Machine-learning estimates, not calculations

Q: What does estimated HSE give for a nearest-neighbor Ti(Zr)–Zr(i) pair in m-ZrO2?
A: The E_b (Ti(Zr)⁰ + Zr(i)³⁺ → (Ti(Zr)-Zr(i))³⁺, positive if bound) is 1.16 eV.

Q: What does ML-estimated HSE give for a nearest-neighbor B(i)–K(i) pair in h-BN (space group P63/mmc) (remark: shallow levels aren't counted)?
A: The charge-state transition level (0/-) referenced to the VBM is 3.69 eV.

Task: estimate the ML-estimated HSE result for As on Al's site next to Cd on Al's site in α-Al2O3 (space group R-3c).
Answer: E_b (As(Al)²⁺ + Cd(Al)⁻ → (As(Al)-Cd(Al))⁺, positive if bound) 1.1 eV

Q: What does ML-HSE give for a nearest-neighbor Nb(Sn)–Y(Sn) pair in tetragonal SnO?
A: The E_b (neutral defects, positive if bound) is -0.16 eV.

Q: What does ML-predicted HSE give for a nearest-neighbor F(S)–Mg(Zn) pair in zinc-blende ZnS (space group F-43m)?
A: The E_b (neutral defects, positive if bound) is 0.48 eV.

Task: estimate the ML-predicted HSE result for a nearest-neighbor Mn(Ga)–Nb(Ga) pair in gallium nitride (GaN) (remark: shallow levels aren't counted).
Answer: charge-state transition level (+/0) referenced to the VBM 2.45 eV

Task: estimate the estimated HSE result for a nearest-neighbor Ca(W)–Zr(W) pair in tungstenite (WS2) (space group P63/mmc).
Answer: E_b (neutral defects, positive if bound) 0.9 eV

Q: What does ML-predicted HSE give for As on Si's site next to Na on C's site in 4H-SiC (space group P63mc) (remark: shallow levels aren't counted)?
A: The charge-state transition level (0/-) referenced to the VBM is 1.71 eV.

Task: estimate the ML-HSE result for a nearest-neighbor Ag(In)–Ga(O) pair in c-In2O3 (remark: shallow levels aren't counted).
Answer: charge-state transition level (3+/+) referenced to the VBM 1.63 eV

Q: What does estimated HSE give for a nearest-neighbor Ni(Ga)–V(O) pair in beta-Ga2O3 (space group C2/m)?
A: The E_b (Ni(Ga)⁻ + V(O)⁰ → (Ni(Ga)-V(O))⁻, positive if bound) is 0.45 eV.

Task: estimate the ML-HSE result for a nearest-neighbor Lu(Hf)–N(O) pair in baddeleyite-type HfO2.
Answer: E_b (Lu(Hf)⁻ + N(O)⁻ → (Lu(Hf)-N(O))²⁻, positive if bound) -0.42 eV

Q: What does ML-estimated HSE give for a nearest-neighbor C(i)–N(i) pair in zinc oxide (ZnO)?
A: The E_b (Fermi level in the middle of the gap, positive if bound) is 2.71 eV.